ML-r2SCAN+rVV10 gives C₅H₇ClN₂NiO₄ (space group Pna2₁, orthorhombic) an elastic stiffness constant C12 of 18 GPa.
ML-r2SCAN+U gives the manganese tin molybdenum oxide MnSnMo₂O₈ (space group Cccm, orthorhombic) (at 300 K) a phonon thermal conductivity of 11.2 W m⁻¹ K⁻¹.
ML-r2SCAN predicts that intermetallic Hf₂Ga₃Mg (space group Cmmm, orthorhombic) has an interband ε2 at 2 eV of 22.6.
ML-r2SCAN predicts that intermetallic Sr₃Ag₈ (space group Immm, orthorhombic) has an interband ε2 at 3 eV of 3.20.
ML-r2SCAN shifted to the HSE06 gap gives LiTaCo₂S₃F₆ (space group Cm, monoclinic) an E_onset (direct absorption, α = 1/μm) of 2.33 eV.
ML-r2SCAN predicts that intermetallic CaSc₇Co₇Ag (space group P-42m, tetragonal) has a real part of the dielectric function at 633 nm of 3.1.
ML-r2SCAN gives the silver copper aluminum phosphide AgCuAl₂P₄ (space group I-42m, tetragonal) a mean polar LO phonon energy of 43.8 meV.
ML-r2SCAN gives the scandium iridium antimonide Sc₂Ir₅Sb (space group Pbam, orthorhombic) a ρ of 15.4 g cm⁻³.
ML-r2SCAN gives Gd₂SCl₄ (space group C2/c, monoclinic) a vibrational Helmholtz energy A_vib at 600 K of -168 meV atom⁻¹.
ML-r2SCAN gives Sc3Ti23C9N15 (space group I-43m) a cohesive energy of 6.83 eV/atom.
ML-r2SCAN+rVV10 with HSE06 band edges predicts that orthorhombic Na₂PtO₂(011) grown on cubic InP(100) has a conduction-band edge of Na₂PtO₂ above that of InP of 1.46 eV.
ML-r2SCAN gives intermetallic ZrRhFe (space group P6₃/mmc, hexagonal) a mean imaginary part of the interband dielectric function from 800 to 2500 nm of 38.6.